Surrogate-model predictions

Within ML-predicted r²SCAN+rVV10, cubic SrCl2 (110) with a cubic CaO (100) overlayer is found to have an ideal work of separation (W_sep) of 0.6 J/m2.
Within ML-predicted r²SCAN+rVV10, cubic Nb3Sn (110) with a rhombohedral Ni3Se2 (01-12) overlayer is found to have an ideal work of separation (W_sep) of 3.44 J/m2.
R-3m Bi2Te2S(0001) on P63mc GaN(10-10) was studied in ML-predicted r²SCAN+rVV10, where its ideal work of separation (W_sep) equals 0.42 J/m2.
Within ML-predicted r²SCAN+rVV10, rhombohedral Sb2Te2Se (0001) with a hexagonal YCu5 (0001) overlayer (remark: this method failed a lab check: work of separation) is found to have an ideal work of separation (W_sep) of 1.17 J/m2.
tetragonal AgLaOS (102) with a cubic GeTe (100) overlayer was studied in ML-predicted r²SCAN+rVV10, where its ideal work of separation (W_sep) equals 0.95 J/m2.
Within ML-predicted r²SCAN+rVV10, Pm-3m YPt3(110) on Pn-3m Ag2O(110) (remark: this method failed a lab check: work of separation) is found to have an ideal work of separation (W_sep) of 3.13 J/m2.
hexagonal CdSe (10-10) with a rhombohedral KLaTe2 (01-12) overlayer was studied in ML-predicted r²SCAN+rVV10, where its ideal work of separation (W_sep) equals 0.31 J/m2.
CsCl-type ThTe (110) with a fluorite-type NiSi2 (110) overlayer was studied in ML-predicted r²SCAN+rVV10, where its ideal work of separation (W_sep) equals 2.33 J/m2.
cubic ZnGa2O4 (100) with an antifluorite Ir2P (100) overlayer was studied in ML-predicted r²SCAN+rVV10 (remark: this method failed a lab check: work of separation), where its ideal work of separation (W_sep) equals 2.24 J/m2.
P3221 SiO2(10-10) on I-42d CaGeN2(100) was studied in ML-predicted r²SCAN+rVV10, where its ideal work of separation (W_sep) equals 3.66 J/m2.
Within ML-predicted r²SCAN+rVV10, I4/mmm WSi2(001) on P21/c HfO2(11-1) (remark: this method failed a lab check: work of separation) is found to have an ideal work of separation (W_sep) of 1.75 J/m2.
cubic SrZrO3 (110) with a cubic SrF2 (110) overlayer was studied in ML-predicted r²SCAN+rVV10, where its ideal work of separation (W_sep) equals 0.99 J/m2.